According to ML-r2SCAN+U, Rb2NaCeF6 in Fm-3m has a predicted band gap of 2.09 eV. According to ML-r2SCAN and r2SCAN+rVV10, LiCuGe4Sb6Te14 in P21 has an εs of 90.